Approximate values: calculated results with some random noise added.

The E_bind (Fermi level in the middle of the gap, positive if bound) that approximate DFT-HSE06 assigns to v_{Ti}-Nb_{Ti} in rutile titanium(IV) oxide (P4_2/mnm, No. 136) (remark: sensitive to the host's soft mode) is 0.0 eV.
Note on Ru interstitial migration in La2O3 (lanthanum sesquioxide) (P-3m1, No. 164, hexagonal, singly positive, unpaired electrons: 1): upper-bound migration barrier for 3D percolation with approximate DFT-r2SCAN is 3.00 eV.
Going by approximate DFT-HSE06, the E_bind (neutral defects, positive if bound) for v_{Te}-Cl_{Te} in ZnTe (zinc telluride) (F-43m, No. 216) (remark: Cl_Te–v_Te(0) can rearrange into a lower defect; the host may rearrange around Cl_Te–v_Te(0); v_Te can rearrange into a lower defect) should be about 0.8 eV.
Within the approximate dielectric-dependent hybrid + SOC approximation, the valence band offset ΔE_v (positive if lower in SrSn0.5Ti0.5O3) for CaGe0.25Ti0.75O3/SrTi0.5Sn0.5O3 (substrate: SrTiO3(001)) takes the value about 0.31 eV.
